Estimates for ideal, clean interfaces

Crystal & Functional & Remark & Interfacial work of separation [J m⁻²] \\
\hline
monoclinic Te2O5(10-1) with a hexagonal Cr2AlC(0001) overlayer & estimated r²SCAN+rVV10 & this method failed a lab check: work of separation & 3.61 \\
P6/mmm YSi2(10-11) on R-3 CaSnF6(01-12) & estimated r²SCAN+rVV10 & this method failed a lab check: work of separation & 0.75 \\
orthorhombic Ba2ZnAs2(010) with a tetragonal AuI(001) overlayer & estimated r²SCAN+rVV10 & - & 0.41 \\
orthorhombic InOF(100) with a trigonal Ni2In3(10-10) overlayer & estimated r²SCAN+rVV10 & this method failed a lab check: work of separation & 1.79 \\
Fd-3m MgRh2O4(100) on F-43m GaSb(100) & estimated r²SCAN+rVV10 & - & 2.88 \\
Immm Sr2PdO3(001) on R-3m KYS2(10-14) & estimated r²SCAN+rVV10 & - & 1 \\
Fm-3m TbTe(100) on Pm-3m MgAg(100) & estimated r²SCAN+rVV10 & - & 1.05 \\
Fm-3m NbN(100) on P63/mmc SrCuAs(0001) & estimated r²SCAN+rVV10 & this method failed a lab check: work of separation & 0.74 \\
trigonal Sm2O2Se(01-11) with a cubic LaP(100) overlayer & estimated r²SCAN+rVV10 & - & 0.74 \\
cubic GeTe(100) with a body-centered tetragonal In(101) overlayer & estimated r²SCAN+rVV10 & this method failed a lab check: work of separation & 0.66 \\
cubic MgAg(111) with a monoclinic Ir4Si5(001) overlayer & estimated r²SCAN+rVV10 & - & 2.4 \\
fcc Pt(111) with a tetragonal Ti5Se4(100) overlayer & estimated r²SCAN+rVV10 & - & 2.54 \\
P-62m TaN(10-10) on Fm-3m Pd(111) & estimated r²SCAN+rVV10 & - & 4.3 \\
monazite-type LaVO4(010) with a cubic antiperovskite Ca3PN(100) overlayer & estimated r²SCAN+rVV10 & - & 1.09 \\
orthorhombic CuTe(001) with a cubic LaZn(100) overlayer & estimated r²SCAN+rVV10 & - & 1.8 \\
monoclinic Ba3As14(010) with a monoclinic TiS3(001) overlayer & estimated r²SCAN+rVV10 & - & 0.21 \\
tetragonal SnO2(100) with a hexagonal Nb4AlC3(0001) overlayer & estimated r²SCAN+rVV10 & this method failed a lab check: work of separation & 4.02 \\
Ag(001)/Mg-terminated MgB2(0001) (aluminium diboride structure) interface & estimated r²SCAN+rVV10 & this method has passed no lab check, and failed one on pairs that react & 2.29 \\
cubic BaNbO3(100) with a bcc Na(110) overlayer & estimated r²SCAN+rVV10 & - & 0.8 \\
Cmme Pb2OClF(010) on P4/nmm BaZrN2(001) & estimated r²SCAN+rVV10 & - & 0.43 \\
cubic SrHg(111) with a tetragonal Sn(110) overlayer & estimated r²SCAN+rVV10 & - & 1.65 \\
tetragonal Mo5Si3(100) with a hexagonal Ru(10-11) overlayer & estimated r²SCAN+rVV10 & - & 5.2 \\
rhombohedral Ba2NF(10-14) with a cubic LaRu2(100) overlayer & estimated r²SCAN+rVV10 & this method failed a lab check: work of separation & 1.77 \\
hexagonal YCu5(0001) with a MAX-phase Ti2AlN(0001) overlayer & estimated r²SCAN+rVV10 & - & 4.56 \\